a-In2O3–Ga2O3–WO3 (49.6 mol% In2O3, 27.4 mol% Ga2O3, 23 mol% WO3); ML-r2SCAN+rVV10 (remark: a learned potential made the glass); density: 6.49 g/cm³
amorphous Si96Al4 oxynitride with 64% N; ML-r2SCAN+rVV10 (remark: a learned potential made the glass); density: 2.86 g/cm³
a-Al61Te7Se32 (at.%); ML-r2SCAN+rVV10 (remark: a learned potential made the glass); density: 3.57 g/cm³
a-Mg54B37N9 (at.%); ML-r2SCAN (remark: a learned potential made the glass); density: 2.18 g/cm³
a-BaO–La2O3–TiO2 (77 mol% BaO, 14.9 mol% La2O3, 8 mol% TiO2); ML-r2SCAN+rVV10 (remark: a learned potential made the glass); density: 5.54 g/cm³
a-Al2O3–SnO2–SiO2–P2O5 (26.2 mol% Al2O3, 35.9 mol% SnO2, 26.2 mol% SiO2, 11.7 mol% P2O5); ML-r2SCAN+rVV10 (remark: a learned potential made the glass); density: 3.73 g/cm³
Co58Al20Fe20Ta2 amorphous alloy (at.%); ML-r2SCAN (remark: a learned potential made the glass); density: 7.65 g/cm³
a-P2O5–TiO2–Al2O3–HfO2 (63 mol% P2O5, 25.2 mol% TiO2, 5 mol% Al2O3, 6.7 mol% HfO2); ML-r2SCAN+rVV10 (remark: a learned potential made the glass); density: 2.89 g/cm³